These calculated values have been blurred a little, so none is exact.

The approximate r²SCAN+rVV10 with HSE06 band edges data give the conduction band offset (top layer relative to the bottom layer) for In2Se3-oct on HfS3 as -0.48 eV.
In approximate r²SCAN, the free energy of solute segregation to grain boundaries associated with sulfur in cobalt at 700 K is about -1.23 eV.
For the metastable acceptor ionization energy (0/-) of a complex of As at the Si position and Sn at the Si position in α-quartz SiO₂ (remark: the host may rearrange around As_Si–Sn_Si(-1)), approximate HSE06 yields 3.87 eV.
Approximate r²SCAN puts the energy for Si-site substitution in the third atomic layer of Si with respect to the main interfacial site for the Ge/Si(001) heterostructure with an interfacial Ge or Si atom replaced by Bi (1.69×10¹⁴ cm⁻²) at 0.1 eV.
We consider Ga in place of Ge or Si at the interface of Ge on Si(001) (1.69×10¹⁴ per cm²), for which the approximate r²SCAN transfer energy from bulk Si to bulk Ge is -0.64 eV.
For a system consisting of AlAs on (001) GaAs with O substitution for As at the interface (1.56×10¹⁴ cm⁻²) (remark: a nearly equal site gives another shift), the approximate HSE06 energy to transfer the dopant from the AlAs interior to the interface is about 0.0 eV.
The value we adopt for the approximate HSE06 metastable trap level Et − Ev (+/0) of a complex of a Si-on-N antisite defect and an O interstitial in beta-Si₃N₄ (remark: Si_N–O_i(+1) can rearrange into a lower defect; the host may rearrange around Si_N–O_i(+1); Si_N–O_i can rearrange into a lower defect) is about 3.01 eV.
Method: approximate HSE06; property: 3D migration barrier; structure: interstitial W diffusion in zinc-blende BAs (q = 0) (remark: In r2SCAN the search met a form with two or more host atoms on other elements' sites, 2.8 eV under the path's top); value: about 3.5 eV.
Within approximate r²SCAN, the solute segregation energy ΔE_seg referenced to a bulk-like site in Ge for the Ge/Si(001) heterostructure with an interfacial Ge or Si atom replaced by P (1.69×10¹⁴ cm⁻²) comes to -0.33 eV.
The table lists the approximate r²SCAN energy to transfer the dopant from the InP interior to the interface for Se in place of As or P at the interface of In0.5Al0.5As on InP(001) (1.43×10¹⁴ per cm²) as about -0.03 eV.
Q: What is the approximate r²SCAN acceptor ionization energy (0/-) for a complex of Mg at the Sc position and a Sc monovacancy in cubic Sc₂O₃? A: about 0.8 eV.
Q: What is the approximate r²SCAN energy barrier for migration within the (0 0 1) plane for vacancy-mediated C diffusion on the O sublattice in wurtzite BeO (q = 0)? A: 2.83 eV.
According to approximate r²SCAN+rVV10 with HSE06 band edges, the valence band offset (film relative to the substrate) for the cubic BaO (100)/cubic Ba₂MgWO₆ (100) interface equals about 1.1 eV.
The entry for NbPd₃ deposited on β-Ga₂O₃ (010) (remark: this method failed its lab check) records the approximate r²SCAN with HSE06 band edges Ec − EF at the interface as about -0.1 eV.
